# Output of a DFT surrogate for real and hypothetical materials (not simulated directly)

When CsSrLaBr6 (cesium strontium lanthanum bromide) (Pc, #7) is calculated with ML-r2SCAN+rVV10, the conduction-band effective mass is 45 mₑ.
We ran ML-r2SCAN+U on Na3Li2Cu3Ti4O12 (Cmcm, #63) and found that its conduction-band effective mass is 2.35 mₑ.
We ran ML-DFT (r2SCAN) on TlPaSiO5 (C2/c, #15) and found that its conduction-band effective mass is 37 mₑ.
When EuPaO4 (europium protactinium oxide) (P2/c, #13) is calculated with ML-DFT (r2SCAN), the conduction-band effective mass is 15.1 mₑ.